Estimated by a model fitted to DFT

m-HfO₂, Sr_{Hf}–Al_{Hf} complex; surrogate HSE (remark: shallow levels aren't counted); transition level (1-/3-) above E_v: 1.98 eV
diamond cubic Si (Fd-3m), interstitial Co next to interstitial Li; ML-HSE (remark: shallow levels aren't counted); donor level (1+/0) above E_v: 1 eV
h-BN, Si_{B}–Mo_{B} complex; ML-HSE (remark: shallow levels aren't counted); double acceptor level (1-/2-) above E_v: 5.34 eV
monoclinic Ga₂O₃, Li_{Ga}–Cu_{Ga} complex; ML-estimated HSE (remark: shallow levels aren't counted); double acceptor level (1-/2-) above E_v: 1.9 eV